Surrogate-model predictions

Calculations on a Zn dopant on an Al site complexed with the Cr interstitial in sapphire (alumina) with estimated HSE06 hybrid DFT (remark: shallow levels aren't counted) yield a transition level ε(-/2-) measured from the VBM of 7.82 eV.

With ML-predicted HSE06 hybrid DFT, we obtain for an In dopant on a Hf site complexed with a Ta dopant on a Hf site in hafnium oxide [Pca2₁] a pairing energy (Fermi level at the conduction band minimum, positive means attraction) of -0.49 eV.

Calculations on a Cl dopant on an O site complexed with a Hf dopant on a Zr site in monoclinic zirconia [P2₁/c] with ML-estimated HSE06 hybrid DFT yield a pairing energy ((Cl_O–Hf_Zr)[-] formed from Cl_O[-] + Hf_Zr[0], positive means attraction) of 0.16 eV.

With ML-estimated HSE06 hybrid DFT, we obtain for an Al dopant on a Si site complexed with a Pt dopant on a C site in 3C-silicon carbide (remark: shallow levels aren't counted) a transition level ε(+/0) measured from the VBM of 1.24 eV.

Calculations on a nitrogen–silicon divacancy in beta-silicon nitride [P6₃/m] with ML-estimated HSE06 hybrid DFT (remark: shallow levels aren't counted) yield a transition level ε(-/2-) measured from the VBM of 2.52 eV.

Calculations on a C dopant on a N site complexed with the Cl interstitial in wurtzite gallium nitride with surrogate HSE06 hybrid DFT yield a pairing energy ((C_N–Clᵢ)[2+] formed from C_N[+] + Clᵢ[+], positive means attraction) of 1.06 eV.

With surrogate HSE06 hybrid DFT, we obtain for a Nb dopant on an Al site complexed with a Si dopant on an Al site in wurtzite aluminum nitride a pairing energy ((Nb_Al–Si_Al)[0] formed from Nb_Al[-] + Si_Al[+], positive means attraction) of 0.76 eV.

Calculations on Cᵢ migration in rutile germanium dioxide (q = +2) with ML-predicted r2SCAN meta-GGA yield a migration barrier of 1.31 eV.